ML WSSe (S side down)/Nb₂CS₂ / ML-r2SCAN+rVV10 / ideal work of separation (unrelaxed) 0.34 J/m2
ML GaTe/Ni (111) / ML-r2SCAN+rVV10 / ideal work of separation (unrelaxed) 1.14 J/m2
ML Bi₂Te₃/Cd (10-10) / ML-r2SCAN+rVV10 / ideal work of separation (unrelaxed) 0.44 J/m2
monolayer α-In2Se3 (tetrahedral In down) on Os(0001) / ML-r2SCAN+rVV10 / ideal work of separation (unrelaxed) 2.60 J/m2
ML PdSe₂/Au (111) / ML-r2SCAN+rVV10 / ideal work of separation (unrelaxed) 0.83 J/m2
ML HfSe₂/PdTe₂ / ML-r2SCAN+rVV10 / ideal work of separation (unrelaxed) 0.26 J/m2
ML antimonene/Re (0001) / ML-r2SCAN+rVV10 / ideal work of separation (unrelaxed) 1.57 J/m2
ML TiS₃/TaSe₂ / ML-r2SCAN+rVV10 / ideal work of separation (unrelaxed) 0.29 J/m2
ML PdSe₂/Sb (0001) / ML-r2SCAN+rVV10 / ideal work of separation (unrelaxed) 0.32 J/m2
monolayer ZrSe2 on Cd(10-10) / ML-r2SCAN+rVV10 / ideal work of separation (unrelaxed) 0.50 J/m2
monolayer Sb2Te3 on VN(100) / ML-r2SCAN+rVV10 / ideal work of separation (unrelaxed) 0.54 J/m2
monolayer BiOBr on As(01-12) / ML-r2SCAN+rVV10 / ideal work of separation (unrelaxed) 0.27 J/m2
ML SnSe₂/CuZn (110) / ML-r2SCAN+rVV10 / ideal work of separation (unrelaxed) 3.77 J/m2
ML GaS/As (0001) / ML-r2SCAN+rVV10 / ideal work of separation (unrelaxed) 0.22 J/m2
ML HfSe₂/Cd (10-10) / ML-r2SCAN+rVV10 / ideal work of separation (unrelaxed) 0.43 J/m2
monolayer MoTe2 on NiSi2(111) / ML-r2SCAN+rVV10 / ideal work of separation (unrelaxed) 0.44 J/m2